Approximate values from a learned model for real and hypothetical materials (not first-principles results).

formula	symmetry	method	reflectivity for light of wavelength 650 nm [%]
LaS₂InGa₂	P-3m1	ML-r2SCAN	48.3
ScTaZnGa	F-43m	ML-r2SCAN	53.3